Machine-learning estimates for materials that may not exist (not first-principles results)

crystal; symmetry; system; functional; remark; result
K2 Pb2 Rh1 Sb1 Se7; C2/m; -; ML-r²SCAN+rVV10; -; κL (avg., isotopically pure, 300 K, r2SCAN-BTE) 0.8 W m⁻¹ K⁻¹
Ag2BaGeS4(100) (I-42m) on top of Y2SiO5(10-1) (C2/c); -; -; ML-r²SCAN+rVV10; this method failed a lab check; work of separation per unit area 0.8 J/m^2
Nd2 O7 Ti2; C2/m; niobium substituting for titanium (NbTi), in the growth that favours it most; ML-r²SCAN with HSE06 band edges; further charges may be stable; E_form (EF at midgap) -0.3 eV
β-Al0.25In0.5Ga1.25O3/β-AlGaO3 heterostructure, coherently strained to (−201)-oriented β-Al0.5Ga1.5O3; -; -; an ML model of a dielectric-dependent hybrid+SOC; this method failed a lab check; hole barrier from β-Al0.25In0.5Ga1.25O3 into β-AlGaO3 0.6 eV
Ba1 Ge1 In1; P3m1; -; ML-r²SCAN; -; B0 39 GPa
In1 Mg1 Ta1; P222_1; -; ML-r²SCAN; -; B0 92 GPa
Cs2MnSe2; Ibam; -; ML-r²SCAN+rVV10; -; electron effective mass m* 0.4 mₑ
Cd1 F6 Hg1 Rb2; Fm-3m; -; ML-r²SCAN; -; ΔEf -2.4 eV per atom